# Machine-learning estimates for materials that may not exist (not simulated directly)

With ML-DFT (r2SCAN), we obtain for the PdCu/aluminum nitride (10-10) metal-semiconductor junction an interface energy of 2.2 J/m².